Crystal & Symmetry & Functional & Interband imaginary permittivity ε″ at 0.75 eV \\
\hline
orthorhombic Mg$_{2}$ScGa$_{3}$Cu$_{6}$ & Cmmm, #65 & ML-DFT (r2SCAN) & 44.5 \\
rhombohedral Mg$_{4}$Co$_{2}$AgAu & R$\bar{3}$m, #166 & ML-DFT (r2SCAN) & 35.5 \\
tetragonal TiPd$_{4}$Ga$_{2}$In & P4/mmm, #123 & ML-DFT (r2SCAN) & 31.1 \\
tetragonal TiPd$_{4}$Zn$_{2}$In & P4/mmm, #123 & ML-DFT (r2SCAN) & 30.3 \\
orthorhombic Mg$_{5}$TaPd$_{6}$ & Immm, #71 & ML-DFT (r2SCAN) & 59 \\
Ir2AgZn2 & P4/mbm & ML-DFT (r2SCAN) & 44.9 \\
Sr3Rh2Sb4 & C2/m & ML-r2SCAN+rVV10 & 28.2 \\
tetragonal TiRh$_{4}$Zn$_{2}$P & P4/mmm, #123 & ML-DFT (r2SCAN) & 25.4 \\
triclinic RbPt$_{2}$Ge$_{17}$ & P1, #1 & ML-DFT (r2SCAN) & 16.1 \\
tetragonal La$_{2}$Ni$_{4}$Sn$_{3}$Ge & P$\bar{4}$m2, #115 & ML-DFT (r2SCAN) & 34.0 \\
tetragonal SbSn$_{2}$Se$_{4}$ & I$\bar{4}$2d, #122 & ML-r2SCAN+rVV10 & 8.7 \\
monoclinic Cu$_{8}$Zn$_{2}$Ga & C2/m, #12 & ML-DFT (r2SCAN) & 23.7 \\